NaKS in Pnma, Ba on K's site | ML-r²SCAN+rVV10 with HSE06 band edges (remark: further charges may be stable) | trap level Et − Ev (+1/0): 3.54 eV
Ba2O(OH)2 in R-3m, no. 166, substitutional dysprosium on the barium site | ML-hybrid DFT (HSE06) (remark: further charges may be stable; 4f levels left out) | trap level Et − Ev (+1/0): 4.77 eV
In6WO12 (indium tungsten oxide) in R-3, no. 148, substitutional aluminum on the indium site | ML-DD-RSH-CAM (remark: further charges may be stable) | trap level Et − Ev (+1/0): 1.65 eV
Ca2HfO4 (calcium hafnium oxide) in Pbam, no. 55, native hafnium interstitial | ML-r²SCAN with HSE06 band edges (remark: further charges may be stable) | trap level Et − Ev (+1/0): 5.09 eV